Machine-learning estimates, not calculations

estimated HSE06 predicts that P at a site normally held by O in the first coordination shell of one Ti atom in place of a host Hf atom in monoclinic HfO2 has a neutral binding energy of 0.76 eV.
surrogate HSE06 gives a Ti_Si substitution paired with an extra, interstitial manganese atom in 4H-SiC a binding energy in the neutral charge state of 0.87 eV.
ML-r2SCAN predicts that the -2 state of interstitial Te in Al2O3 (R-3c) (corundum) has a diffusion barrier of 1.98 eV.
surrogate HSE06 predicts that a defect pair of an O monovacancy and a vanadium interstitial in alpha-quartz silicon dioxide has a pair binding energy (> 0 is attractive) for Fermi energy at the conduction band edge of 1.28 eV.